| formula | symmetry | case | functional | migration barrier [eV] |
|---|---|---|---|---|
| Nb3 O1 Sn1 Ti5 | C222_1, No. 20 | O vacancy hopping, path: the easiest | ML-r2SCAN+U on a learned potential's paths | 2.7 |
| Li1 Mg3 Sb3 | P2_1/m, No. 11 | Li_i migration, path: the easiest | ML-r2SCAN+rVV10 on a learned potential's paths | 0.4 |